Estimates, from a fitted model

For each compound: ML-estimated energy gap [eV]; ML-estimated Debye temperature Θ_D [K]; ML-estimated elastic modulus E [gigapascals]
Co4CeGa3O12 1.57, 527, 227
LiDySe<sub>2</sub> [R-3m] 2.70, 246, 66
SrGa<sub>2</sub>Se<sub>4</sub> 2.93, 223, 52
PbAl<sub>2</sub>S<sub>4</sub> 2.81, 252, 50
Ce<sub>0.4</sub>La<sub>0.6</sub>Zn<sub>3</sub>P<sub>3</sub> 0.42, 337, 107
BaLiSbTe<sub>3</sub> 0.85, 168, 38.4
AgMn<sub>0.05</sub>Rh<sub>0.95</sub>O<sub>2</sub> 1.71, 292, 106
Hf<sub>2</sub>Dy<sub>2</sub>Cr<sub>7</sub>Se<sub>28</sub> 0.67, 217, 58